Wherever a method is named below, the value is a machine-learned estimate of what it would give, not a calculation or measurement. Some random noise has been added.

When the Ag(111)/RuO2(101) (rutile structure) junction incorporating B at an areal density of 7.2 nm^-2 (remark: this method has passed no lab check, and failed one on pairs that react) is treated with ML-estimated r2SCAN+rVV10, the relaxed work of separation is 0.9 J/m2.
The value we adopt for the ML-estimated r2SCAN+rVV10 relaxed work of separation of the Rh(111)/baddeleyite-type HfO2(001) interface with a sheet density of 1.3e15 F atoms per cm² (remark: this method failed a lab check: a work of adhesion's change between two substrates) is 1.7 J/m².
Method: ML-estimated r2SCAN+rVV10; property: impurity-modified work of separation; structure: Al3Sc(111) on FeB-type TiSi(001) with 1.3e15 C atoms per square centimetre trapped beneath the film (remark: this method has passed no lab check, and failed one on pairs that react); value: 2.1 J/m2.
[ML-estimated r2SCAN] The relaxed film-substrate work of separation for the interface between Ag(111) and orthorhombic perovskite-type LaInO3(010) containing 10.8 atoms/nm² of Cr (remark: not checked against measurements) is 1.5 J/m2.
ML-estimated r2SCAN puts the film-substrate work of separation (including relaxation, with the impurity remaining on the surface where it is more stable) for an interface holding F at 1/2 monolayer coverage between Sn(100) and Ni2Si(210) (Co2Si structure) (remark: not checked against measurements) at about 0.9 J/m2.
System: the CuAu(101)/MoB(112) (α-MoB structure) junction incorporating 5.2e14 atoms/cm² of Cl (remark: this method has passed no lab check, and failed one on pairs that react); functional: ML-estimated r2SCAN+rVV10; film-substrate work of separation (including relaxation, with the impurity remaining on the surface where it is more stable): about 0.45 J/m².
The entry for the Ti(0001)/TiB(210) (FeB structure) interface after the addition of Al at an areal density of 12.8 nm^-2 (remark: this method has passed no lab check, and failed one on pairs that react) records the ML-estimated r2SCAN+rVV10 work of separation after relaxation as about 3.7 J/m2.
For an overlayer of Ru(0001) on rhombohedral perovskite-type LaAlO3(10-10) with C at a coverage of 0.29 ML at the buried interface (remark: not checked against measurements), we find the ML-estimated r2SCAN relaxed interfacial work of separation to be about 0.79 J/m2.
With the ML-estimated r2SCAN functional, the relaxed work of separation (impurity left on the energetically preferred surface) for the TiN(001)-on-TiB(210) (FeB structure) interface carrying C at 1/4 monolayer coverage (remark: not checked against measurements) works out to 1.0 J/m².
What does ML-estimated r2SCAN give for the work of separation (relaxed, with the impurity staying on whichever surface gives the lower energy) of the interface between Ta(110) and TiAl-ended antiperovskite-type Ti3AlN(001) containing 0.44 ML of F (remark: not checked against measurements)? about 1.69 J/m2.
The relaxed work of separation (cost per unit area of detaching the film, with the impurity on the more favourable face) for Bi(0001) in contact with C49-type HfSi2(111) across an interface containing B impurities at 1.2e15 cm⁻² (remark: not checked against measurements), according to ML-estimated r2SCAN, is about 0.4 J/m2.
In ML-estimated r2SCAN, the work of separation associated with an interface holding C at a dose of 1.4e15 cm^-2 between In(101) and rock salt-type TaN(110) (remark: not checked against measurements) is about 0.7 J/m².
[ML-estimated r2SCAN+rVV10] The work of separation for Pd(111) on rutile-type SnO2(110) with 3.1 Cr atoms per square nanometre between them (remark: this method failed a lab check: a work of adhesion's change between two substrates) is 1.9 J/m².
Estimated impurity-modified work of separation for Cu(001) on Pd2Si(11-21) (Fe2P structure) with a sheet density of 8.5e14 F atoms per cm² trapped beneath the film (remark: not checked against measurements) (ML-estimated r2SCAN): 0.7 J/m².
The work of separation that ML-estimated r2SCAN+rVV10 assigns to the Pt(001)/Li-ended γ-LiAlO2-type LiAlO2(101) interface after the addition of 9.6e14 S atoms per square centimetre (remark: this method failed a lab check: a work of adhesion's change between two substrates) is 0.51 J/m2.
